ML-DFT (r2SCAN) predicts that crystalline VW on an a-ZrO<sub>2</sub> substrate, with 4.5 O/nm² at the interface (remark: a learned potential made the glass) has an unrelaxed W<sub>ad</sub> of 3.5 J/m^2.
an ML model of a dielectric-dependent hybrid with spin–orbit coupling gives PbZrO3/LaAl0.25Sc0.75O3 on SrZr0.75Sn0.25O3(001) (remark: this method failed a lab check) a valence band offset ΔE<sub>v</sub> (positive if lower in the second layer) of 0.8 eV.